crystal  symmetry  theory  vibrational free energy at 200 K [meV per atom]
K₂AsPS₂O₂  P1̄  ML-r2SCAN meta-GGA  27.5
Ba2SrMgSe4  P2/m  ML-r2SCAN+rVV10  -12.7
CrSnTiO₆  P4₂nm  ML-r2SCAN+U  64.4
MnC₄O₄  I4₁/amd  ML-r2SCAN meta-GGA  99.7
KGa₃  I4̄m2  ML-r2SCAN meta-GGA  -6.6
SrAl2O4  Cccm  ML-r2SCAN meta-GGA  69.7
Sr₂₃C₆  Fm3̄m  ML-r2SCAN meta-GGA  -13.6
NaZnAsO₄ (sodium zinc arsenate)  I4̄  ML-r2SCAN meta-GGA  52.2
ThOTe (thorium oxide telluride)  P4/nmm  ML-r2SCAN meta-GGA  9.9
SrSn(BO₃)₂  P2/c  ML-r2SCAN meta-GGA  87.4
Rb₂ZrGeSe₆  C2/c  ML-r2SCAN+rVV10  -13.2
Ti₄NiSi  P4/mcc  ML-r2SCAN meta-GGA  25.9